{"compound": "tetragonal Al1 In2 K3 Te6", "space_group": "I4/mcm", "method": "ML-r2SCAN+rVV10", "shear modulus μ [GPa]": 13.7}
{"compound": "orthorhombic O5 V2", "space_group": "Pmmn", "system": "Si substitutional on vanadium", "method": "ML-HSE06", "remark": "further charges may be stable", "(+/0) CTL above the VBM [eV]": 1.69}